Surrogate-model predictions

1. zinc-blende BAs, one S atom in place of a host As atom in the first coordination shell of Ga on the As sublattice: surrogate HSE06 (remark: shallow levels aren't counted) ε(+1/0) referenced to the valence band edge 0.08 eV
2. bixbyite In2O3 (space group Ia-3), interstitial Be next to interstitial Ni: ML-HSE06 binding energy of the neutral pair 0.25 eV
3. monoclinic ZrO2 (space group P21/c), iron in place of one zirconium atom next to germanium substituting for zirconium: ML-predicted HSE06 (remark: shallow levels aren't counted) +2/+1 level below the conduction band minimum 4.79 eV
4. HfZrO4 (space group Pc), Ca substituting for Hf paired with Fe occupying one Hf site at nearest-neighbour distance, an ordered alloy: ML-predicted HSE06 E_B (neutral) 0.65 eV
5. diamond, nearest-neighbour pair of the C interstitial and Sr occupying one C site: ML-predicted HSE06 (remark: shallow levels aren't counted) +2/+1 thermodynamic level (from VBM) 1.61 eV
6. zinc-blende ZnS, interstitial As in charge state +1: ML-predicted HSE06 rate-limiting migration barrier 0.82 eV
7. alpha-quartz GeO2 (space group P3121), first-neighbour pair formed by one K atom in an interstitial position and Ti substituting for Ge: ML-estimated HSE06 binding energy of the complex formed via Ti_Ge(0) + K_i(+1) → Ti_Ge–K_i(+1) 0.19 eV
8. wurtzite GaN, defect pair of interstitial vanadium and Ga-site Li: estimated hybrid DFT (HSE06) binding energy (positive if they attract) (Fermi level at the valence band's top) 2.86 eV
9. 4H-SiC (space group P63mc), interstitial Ni and an extra C atom between lattice sites side by side: estimated HSE06 (remark: shallow levels aren't counted) ε(0/-1) referenced to the valence band edge 2.55 eV
10. θ-Al2O3, As occupying one Al site immediately neighbouring interstitial H: ML-HSE06 binding energy (positive if they attract) (As_Al(+2) + H_i(+1) → As_Al–H_i(+3)) -1.21 eV
11. SiGe, ordered as zinc blende (the real alloy is random), 1NN complex of the S-on-Ge substitution with the Si monovacancy: ML-estimated HSE06 (remark: shallow levels aren't counted) ε(-1/-2) − E_V 0.92 eV
12. diamond-cubic Ge (space group Fd-3m), V_Ge vacancy paired with an extra, interstitial Ni atom: ML-estimated HSE06 complex binding energy, v_Ge(0) + Ni_i(0) → v_Ge–Ni_i(0) 1.31 eV
13. ZnO, Zn-site Cu with an adjacent Zn vacancy with charge -1, wurtzite: surrogate r2SCAN migration barrier 1.2 eV
14. Sc2O3 (space group Ia-3), Ta(i) carrying total charge +1, bixbyite: estimated r2SCAN hopping barrier for long-range diffusion 2.13 eV
15. β-Ga2O3 (space group C2/m), chlorine interstitial paired with a Ni_i interstitial: ML-HSE06 (remark: shallow levels aren't counted) 0/-1 thermodynamic level (from VBM) 3.72 eV
16. tetragonal rutile SnO2, beryllium replacing a tin atom next to titanium at a tin site: surrogate HSE06 binding energy (positive if they attract) (Be_Sn(-2) + Ti_Sn(0) → Be_Sn–Ti_Sn(-2)) 0.24 eV